Surrogate-model predictions

formula & symmetry & case & method & remark & result \\
\hline
monoclinic HfO2 & P21/c & one Cu atom in an interstitial position adjacent to the K_i defect & surrogate HSE06 & shallow levels aren't counted & thermodynamic +2/0 level above the valence band 4.53 eV \\
wurtzite GaN & P63mc & nearest-neighbor pair of copper on the gallium site and an As_N substitution & surrogate HSE06 & - & binding energy (positive if they attract) (Fermi level at mid-gap) 0.96 eV \\
bulk hexagonal BN & - & nearest-neighbour pair of a single Al atom replacing B and substitutional F on the N site & surrogate HSE06 & shallow levels aren't counted & ε(+2/+1) above the valence band maximum 1.95 eV \\
theta-Al2O3 & - & nearest-neighbour configuration of the Na interstitial and Sn on the Al sublattice & ML-estimated HSE06 & shallow levels aren't counted & E(0/-2) − E_VBM 6.4 eV \\
cubic In2O3 & - & nearest-neighbor pair of a beryllium atom at an interstitial site and a vacant indium site & ML-predicted HSE06 & shallow levels aren't counted & +2/0 transition level relative to the CBM (downward) 1.47 eV \\
4H-SiC & P63mc & nearest-neighbor pair of a N_Si substitution and B in place of one C atom & ML-HSE06 & - & binding energy (positive if they attract) (Fermi level at the conduction band's bottom) 0.74 eV \\
diamond cubic Si & Fd-3m & palladium replacing a silicon atom next to antimony substituting for silicon & surrogate HSE06 & - & fixed-charge binding energy (q = 0) 0.56 eV \\
cubic GaAs & - & substitutional Sr on the Ga site immediately neighbouring substitutional F on the As site & ML-estimated HSE06 & - & binding energy (positive if they attract) (Fermi level at mid-gap) 2.01 eV \\